A fitted model's guesses for known or invented materials (not calculations).

We ran ML-HSE06 + SOC on the GaSb/In0.5Al0.5As0.625Sb0.375 heterojunction on InP(001) (remark: this method failed a lab check) and found that its electron barrier from the first layer into the second is -0.23 eV.

We ran ML-HSE06 + SOC on the In0.125Ga0.875As0.1875Sb0.8125/In0.1875Al0.75Ga0.0625As0.625Sb0.375 heterojunction on InAs(001) (remark: this method failed a lab check) and found that its electron barrier from the first layer into the second is 0.43 eV.

When In0.375Al0.625N/Al0.875Ga0.125N on GaN(10−10) is calculated with ML-HSE06 + SOC (remark: this method failed a lab check), the electron barrier from the first layer into the second is 1.34 eV.

When the SiGe (Ge content 75%)/SiGe (Ge content 53.125%) heterojunction on Si0.875Ge0.125(001) is calculated with ML-HSE06 + SOC (remark: this method failed a lab check), the electron barrier from the first layer into the second is -0.08 eV.

We ran ML-HSE06 + SOC on the InAsSb (Sb content 25%)/In0.5625Al0.4375As0.9375P0.0625 heterojunction on AlSb(001) (remark: this method failed a lab check) and found that its electron barrier from the first layer into the second is 0.48 eV.

We ran ML-HSE06 + SOC on the InGaP (In content 18.75%)/InAlAs (In content 62.5%) heterojunction on AlP0.8125Sb0.1875(001) (remark: this method failed a lab check) and found that its electron barrier from the first layer into the second is -0.33 eV.

We ran ML-HSE06 + SOC on the InAlAs (In content 37.5%)/In0.3125Al0.5Ga0.1875As heterojunction on GaSb(001) (remark: this method failed a lab check) and found that its electron barrier from the first layer into the second is -0.14 eV.

We ran ML-HSE06 + SOC on Al0.125Ga0.875N/In0.25Al0.0625Ga0.6875N on GaN(0001) (remark: this method failed a lab check) and found that its electron barrier from the first layer into the second is -0.74 eV.